Learned estimates of DFT results for materials that may not exist (not simulated directly).

With ML-r2SCAN+rVV10, we obtain for a (102)-oriented surface of BaSe3Te in Pnma (from the bulk band edges) a VBM depth below vacuum of 4.95 eV. With ML-r2SCAN+rVV10, we obtain for a v_Se[0] center in CsPbSe3 in P-1 (Se-rich) a formation enthalpy of 0.38 eV. Calculations on CuLaS4Si in I-4 with ML-r2SCAN yield a bulk modulus K of 57 GPa. Calculations on a Co_Li center in cation-ordered rock salt lithium orthoniobate with ML-r2SCAN with HSE06 band edges (remark: further charges may be stable) yield a (1+/0) charge transition level above the VBM of 3.95 eV. With ML-r2SCAN, we obtain for O-terminated diamond(001) with a PtSi overlayer an areal energy density of the interface of -1.66 J/m2. With ML-r2SCAN, we obtain for the Ta3Ni/amorphous HfO2 interface (remark: a learned potential made the glass; this method failed a lab check) an effective work function of 3.78 eV. Calculations on a (10-17)-oriented surface of Ba6O10PbTi2Y in R-3m with ML-r2SCAN yield a DFT-r2SCAN H2O adsorption energy of -1.06 eV. Calculations on amorphous Si0.92Mg0.08O0.82N0.73 with ML-r2SCAN with HSE06's shift (remark: a learned potential made the glass; this method failed a lab check) yield an estimated Tauc optical gap of 5.19 eV. Calculations on a (001)-oriented surface of AlAuCd2S4 in I-42m with ML-r2SCAN+rVV10 yield a VBM depth below vacuum of 5.43 eV. Calculations on Ta(110) on Sr-ended SrHfO3(101) (orthorhombic perovskite structure) with ML-r2SCAN+rVV10 (remark: this method failed a lab check) yield a separation work of 1.41 J/m2. Calculations on Co2PtSc in Pm with ML-r2SCAN yield an intrinsic resistivity at 300 K of 25.5 μΩ-cm. With ML-r2SCAN, we obtain for a (10-3)-oriented surface of As3Cu2OSm2 in P21/m an E_vac − EF of 4.22 eV. With ML-r2SCAN, we obtain for orthorhombic potassium calcium fluoride in Pnma an estimated VBM–CBM gap of 7.57 eV. With ML-HSE06, we obtain for Ag2CuGaF6 in P21/c an estimated VBM–CBM gap of 1.40 eV. With ML-r2SCAN, we obtain for the (11-26) surface of Cs5InPb8 in R-3m (from the bulk band edges) a VBM depth below vacuum of 2.33 eV. Calculations on O8P2RaSb in C2/m with ML-r2SCAN+U yield a me* of 2.76 m₀.